Crystal & Method & Remark & Result \\
\hline
β-Ga$_{1.75}$In$_{0.25}$O$_{3}$/β-Al$_{0.25}$In$_{0.25}$Ga$_{1.5}$O$_{3}$ heterojunction on β-Al$_{0.75}$Ga$_{1.25}$O$_{3}$(010) & an ML model of a dielectric-dependent hybrid + SOC & this method failed a lab check & valence band offset E$_{v}$(β-In$_{0.25}$Ga$_{1.75}$O$_{3}$) − E$_{v}$(β-Al$_{0.25}$In$_{0.25}$Ga$_{1.5}$O$_{3}$) 0.0 eV \\
β-Ga$_{1.5}$In$_{0.5}$O$_{3}$/β-In$_{0.5}$Al$_{0.5}$GaO$_{3}$ heterojunction on β-Ga$_{2}$O$_{3}$($\bar{2}$01) & an ML model of a dielectric-dependent hybrid + SOC & this method failed a lab check & valence band offset E$_{v}$(β-In$_{0.5}$Ga$_{1.5}$O$_{3}$) − E$_{v}$(β-Al$_{0.5}$In$_{0.5}$GaO$_{3}$) -0.1 eV \\